Neural-network predictions.

## Gd6Th5Mg3Sc4Ni2O30 in P-1
ML-r²SCAN results
energy of the next same-spin conduction band above the lowest conduction band: 0.04 eV